Machine-learning estimates, not calculations

diamond (C), Cl at a site normally held by C paired with Sn substituting for C at nearest-neighbour distance
functional: ML-estimated HSE06
remark: shallow levels aren't counted
transition level above valence band (-1/-2): 4.68 eV

beta-Si3N4 (P63/m), C on Si's site next to interstitial Fe
functional: ML-predicted HSE06
remark: shallow levels aren't counted
thermodynamic +1/0 level above the valence band: 2.64 eV

beta-Ga2O3, substitutional Se on the O site and Li at an interstitial site on neighbouring sites
functional: estimated HSE06
remark: shallow levels aren't counted
location of ε(+5/+3) above the valence band edge: 0.44 eV

monoclinic HfO2, nearest-neighbor pair of niobium substituting for hafnium and fluorine substituting for oxygen
functional: ML-HSE06
remark: shallow levels aren't counted
ε(0/-2) referenced to the valence band edge: 5.67 eV

4H-SiC, complex of B substituting for C and a Cu atom occupying a C site
functional: surrogate HSE06
remark: shallow levels aren't counted
position of the +2/+1 level above the VBM: 0.13 eV

monoclinic ZrO2 (P21/c), C_Zr-Cl_O pair
functional: ML-predicted HSE06
remark: shallow levels aren't counted
ε(-3/-4) above the valence band maximum: 5.09 eV

hexagonal La2O3, C_O-Ca_La pair
functional: ML-estimated HSE06
remark: shallow levels aren't counted
ε(+1/-1) − E_V: 3.28 eV

quartz-type GeO2, 1NN complex of the Zn-on-Ge substitution with a single Mg atom replacing Ge
functional: ML-predicted HSE06
remark: shallow levels aren't counted
transition level above valence band (0/-1): 2.35 eV

Hf0.5Zr0.5O2 in hafnia's polar orthorhombic form, with Hf and Zr in alternate (001) planes, Re at a Hf site beside La in place of one Zr atom
functional: estimated HSE06
remark: shallow levels aren't counted
location of ε(-4/-5) above the valence band edge: 5.51 eV

zinc-blende SiGe (F-43m), C_Si-F_Ge pair, an ordered alloy
functional: estimated HSE06
remark: shallow levels aren't counted
transition level above valence band (+1/0): 0.72 eV

wurtzite ZnO (P63mc), S-on-O substitution next to the Nb-on-Zn substitution
functional: ML-predicted HSE06
remark: shallow levels aren't counted
E(+3/+2) − E_VBM: 1.46 eV

θ-Al2O3, lanthanum at an aluminum site next to a tungsten atom occupying an aluminum site
functional: ML-predicted HSE06
remark: shallow levels aren't counted
ε(+2/+1) referenced to the valence band edge: 2.77 eV

α-quartz SiO2, As on the Si sublattice and substitutional B on the Si site side by side
functional: surrogate HSE06
remark: shallow levels aren't counted
position of the +1/0 level above the VBM: 0.73 eV

rock-salt MgO, Sr on Mg's site next to interstitial C
functional: estimated HSE06
remark: shallow levels aren't counted
transition level above valence band (-1/-2): 5.26 eV